Surrogate-model predictions

Compound & Space group & Case & Theory & Remark & Result \\
\hline
monoclinic HfO2 & P21/c & Hf at an interstitial site next to the Y_Hf substitutional defect & ML-estimated HSE06 & shallow levels aren't counted & transition level above valence band (0/-1) 5.04 eV \\
β-Ga2O3 & - & N substituting for O paired with the Al_Ga substitutional defect at nearest-neighbour distance & ML-HSE06 & - & binding energy, neutral complex from neutral partners -0.21 eV \\
zinc-blende indium phosphide & - & interstitial vanadium diffusion, 4+ charge state & estimated HSE06 hybrid DFT & - & migration barrier 2 eV \\
α-quartz SiO2 & - & Ag interstitial [+2] & ML-estimated r2SCAN & - & kinetic barrier to long-range diffusion 0.2 eV \\
wurtzite BeO & - & Sr on Be's site next to interstitial Na & ML-HSE06 & shallow levels aren't counted & +1/-1 level relative to the VBM 7.84 eV \\
ZrO2 & P42/nmc & vacancy-mediated Zn diffusion, tetragonal, on Zr's site, paired with a vacancy of Zr, charge -6 & estimated HSE06 & - & energy barrier for diffusion (excluding formation) 2.62 eV \\
In0.5Ga0.5As, with In and Ga in alternate (001) planes (the real alloy is mostly random) & - & Y on the Ga sublattice directly beside Be occupying one In site & ML-HSE06 & - & binding energy for all-neutral constituents 0.24 eV \\
zinc-blende BN & - & F on N's site next to Ti on B's site & estimated HSE06 & - & binding energy of the pair in charge state 0 2.31 eV \\
HfZrO4 & Pc & Ti on the Zr sublattice next to the Lu_Hf substitutional defect, an ordered alloy & estimated HSE06 & shallow levels aren't counted & ε(-2/-3) referenced to the valence band edge 5.33 eV \\
Si-I & - & Te_Si-Co_i complex & ML-HSE06 & shallow levels aren't counted & distance of the +3/+2 level below the conduction band 1.01 eV \\
bixbyite In2O3 & Ia-3 & one W atom in place of a host In atom with K at a site normally held by In as its nearest neighbour & estimated HSE06 & - & stabilization energy of the pair in K_In(-1) + W_In(+3) → K_In–W_In(+2) 1.66 eV \\
4H-SiC & - & Ni on C's site next to Ti on Si's site & estimated HSE06 & shallow levels aren't counted & +1/0 charge-state transition energy above the VBM 1.28 eV \\
zircon (ZrSiO4) & - & nearest-neighbor pair of scandium on the silicon site and beryllium at a zirconium site & ML-estimated HSE06 & - & Fermi-level-dependent binding energy at mid-gap -0.14 eV \\
Y3Al5O12 & Ia-3d & diffusing Cu interstitials with charge 0, garnet & ML-predicted r2SCAN & - & hopping barrier for long-range diffusion 0.32 eV \\
zinc-blende ZnS & - & As in interstitial configuration, q = +3 & ML-HSE06 & - & migration energy 1.22 eV \\
alpha-Al2O3 & R-3c & complex of B substituting for Al and a N atom at an interstitial site & ML-HSE06 & shallow levels aren't counted & ε(0/-1) referenced to the valence band edge 3.62 eV \\
MgO & Fm-3m & K interstitial in the first coordination shell of a single Be atom replacing Mg & ML-HSE06 & - & binding energy (positive if they attract) (Fermi level at mid-gap) 0.51 eV \\
orthorhombic Si2N2O & - & Ca on Si's site next to a vacancy of Si & surrogate HSE06 & - & charge-neutral pair binding energy 3.5 eV \\
rhombohedral LaAlO3 & - & complex of substitutional Na on the La sublattice and the O vacancy & ML-predicted HSE06 & - & energy released by the reaction Na_La(-2) + v_O(+1) → Na_La–v_O(-1) 0.42 eV \\
rutile TiO2 & - & substitutional Ca on the Ti sublattice diffusing with a Ti vacancy carrying total charge -6 & surrogate HSE06 & - & diffusion barrier 1.85 eV \\
wurtzite AlN & P63mc & Zn on Al's site next to interstitial Na & ML-estimated HSE06 & - & binding energy of the pair in charge state +1 0.3 eV \\
SiGe, ordered as zinc blende (the real alloy is random) & - & Cr on Ge's site next to K on Ge's site & ML-HSE06 & - & binding energy at E_F = mid-gap 0.69 eV \\
Y2O3 & - & Te_O bound to a nearest-neighbour O vacancy in charge state 0, bixbyite & ML-predicted HSE06 & - & energy barrier for diffusion (excluding formation) 2.92 eV \\
cubic Sc2O3 & - & complex of Cl in place of one O atom and a Li interstitial & ML-predicted HSE06 & - & binding energy of the pair in charge state +4 -0.49 eV \\